Compound  Symmetry  Theory  ε2 at 5 eV excluding the intraband (Drude) term
hexagonal Al2Ca  P6/mmm  ML-r²SCAN  4.70
Cu2AlS3  Imm2  ML-r²SCAN  5.20
Ca5Pd2Cu  Pbam  ML-r²SCAN  3.35
AgInSbS4  Imma  ML-r²SCAN  9.6